Estimates, from a fitted model

compound | ML-estimated bulk modulus B [GPa]
LaMn0.6Ga0.4O3 159
NiMnH9 29.3
SrVAsO6 92
Au2S0.99Se0.01 (Pn-3m) 48.8
V4Zn3CoO14 102
V2F 153
KAs3 14.2
Na4Sm2S4O9 52
NaRb6CrTi12N4O13 103
Mn2.5Sn1.5 58
N2Pt2 228
TiIrB 273
BCa 56
MnCoReIr (P63/mmc) 267
Eu2Ge2Se2O5 88
LaCrSe2O 89
K0.48Na1.52MgC2O6 63
Ca5P3O12.3Cl0.88H0.12 89
Fe2SnMo5 223
Li5GaC2O8 52
MgLa2CoO5 137
Ba2Co17 110
LiCaP 51
Lu2SrAl2O7 188
CsB3 59
Ir0.6Os0.4 375
SrBr6 11.4
ZrH3CN3 41.0
Cu1.8S0.81Se0.19 85
CoSbPt 165
KTe3 16.1
Mn2.43Fe0.47Ca0.108Sr0.012Al1.98Si3O12 178